Rough figures, taken from calculations and perturbed at random

Within approximate r2SCAN, Cl_i with charge -1 in SiC in F-43m (3C) (remark: At the lowest form or the saddle a carrier is only weakly bound, and spreads over much of the supercell) is found to have a migration barrier (in all three dimensions) of 0.82 eV.

Interstitial silicon diffusion in BAs in F-43m (zinc-blende, charge +2) was studied in approximate r2SCAN (remark: In r2SCAN a form with the displaced host atom further from the guest, or the host further rearranged, lies up to 0.8 eV below the lowest compact form), where its migration barrier (in all three dimensions) equals 1.95 eV.